Rough figures, taken from calculations and perturbed at random.

For the Si₀.₅Ge₀.₅/Ge(001) heterojunction with Cu incorporated interstitially at the interface (at a coverage of 1.55 × 10¹⁴ atoms cm⁻²) (remark: another sort of site lies lower; the alloy is an ordered stand-in), the bulk-to-interface segregation energy ΔE_seg (Si₀.₅Ge₀.₅ bulk reference) at the approximate DFT-r2SCAN level of theory is about 0.01 eV.
The bulk-to-interface segregation energy ΔE_seg (Al₀.₅Ga₀.₅As bulk reference) obtained with approximate DFT-HSE06 for tellurium substituted for arsenic at the interface of Al₀.₅Ga₀.₅As grown on GaAs(001) (at a coverage of 1.56 × 10¹⁴ atoms cm⁻²) is 0.10 eV.
Note that the approximate DFT-r2SCAN bulk-to-interface segregation energy ΔE_seg (GaSb bulk reference) for Bi in place of Sb at the interface of InAs on GaSb(001) (1.33×10¹⁴ per cm²) is 0.0 eV.
Density functional theory with approximate DFT-r2SCAN puts the dopant segregation energy (interface minus Si bulk) for Tl replacing Ge or Si at the interface between Si₀.₇₅Ge₀.₂₅ and the Si(001) substrate (at a coverage of 0.84 × 10¹⁴ atoms cm⁻²) (remark: the alloy is an ordered stand-in) at about -0.09 eV.
The entry for Ga replacing Ge or Si at the interface between Si₀.₅Ge₀.₅ and the Si(110) substrate (at a coverage of 1.19 × 10¹⁴ atoms cm⁻²) (remark: the alloy is an ordered stand-in) records the approximate DFT-HSE06 dopant segregation energy (interface minus Si bulk) as -0.28 eV.
For a system consisting of interstitial H at the Si/Si₀.₇₅Ge₀.₂₅(001) interface (at a coverage of 0.83 × 10¹⁴ atoms cm⁻²) (remark: the alloy is an ordered stand-in), the approximate DFT-r2SCAN bulk-to-interface segregation energy ΔE_seg (Si₀.₇₅Ge₀.₂₅ bulk reference) is -0.1 eV.
Turning to interstitial Li at the Ge/Si(001) interface (at a coverage of 0.84 × 10¹⁴ atoms cm⁻²), the approximate DFT-r2SCAN dopant segregation energy (interface minus Si bulk) amounts to -0.06 eV.
The approximate DFT-HSE06 number for the bulk-to-interface segregation energy ΔE_seg (Si₀.₂₅Ge₀.₇₅ bulk reference) of interstitial Cl at the Ge/Si₀.₂₅Ge₀.₇₅(001) interface (at a coverage of 1.59 × 10¹⁴ atoms cm⁻²) (remark: another sort of site lies lower; the alloy is an ordered stand-in) is about -0.03 eV.
The approximate DFT-r2SCAN data give the bulk-to-interface segregation energy ΔE_seg (GaAs bulk reference) for Al- or Ga-site Sc at the Al₀.₅Ga₀.₅As-on-GaAs(001) interface (at a coverage of 0.78 × 10¹⁴ atoms cm⁻²) as about -0.1 eV.
Entry for substitutional Si on the Ge site at the GaAs/Ge(110) interface (at a coverage of 0.73 × 10¹⁴ atoms cm⁻²): approximate DFT-r2SCAN dopant segregation energy (interface minus Ge bulk) = -0.05 eV.
Entry for Sn in place of Al or In at the interface of In0.5Al0.5As on InP(001) (1.43×10¹⁴ per cm²): approximate DFT-r2SCAN bulk-to-interface segregation energy ΔE_seg (In₀.₅Al₀.₅As bulk reference) = about 0.0 eV.
The approximate DFT-HSE06 data give the bulk-to-interface segregation energy ΔE_seg (In₀.₅Ga₀.₅P bulk reference) for the In₀.₅Ga₀.₅P/GaAs(001) heterojunction with an interfacial Cu interstitial (at a coverage of 1.56 × 10¹⁴ atoms cm⁻²) as 0.0 eV.
For interstitial O at the Ge/Si(001) interface (at a coverage of 1.69 × 10¹⁴ atoms cm⁻²) (remark: a nearly equal site gives another shift), the approximate DFT-HSE06 dopant segregation energy (interface minus Si bulk) is about -0.08 eV.
The approximate DFT-r2SCAN bulk-to-interface segregation energy ΔE_seg (Al₀.₂₅Ga₀.₇₅N bulk reference) for P in place of N at the interface of Al0.25Ga0.75N on GaN(0001) (0.71×10¹⁴ per cm²) is -0.41 eV.
What does approximate DFT-r2SCAN give for the bulk-to-interface segregation energy ΔE_seg (AlN bulk reference) of selenium substituted for nitrogen at the interface of AlN grown on GaN(0001) (at a coverage of 2.85 × 10¹⁴ atoms cm⁻²)? -0.82 eV.
The entry for Al in place of Ge or Si at the interface of Si0.5Ge0.5 on Si(001) (1.69×10¹⁴ per cm²) (remark: the alloy is an ordered stand-in) records the approximate DFT-r2SCAN bulk-to-interface segregation energy ΔE_seg (Si₀.₅Ge₀.₅ bulk reference) as about 0.12 eV.
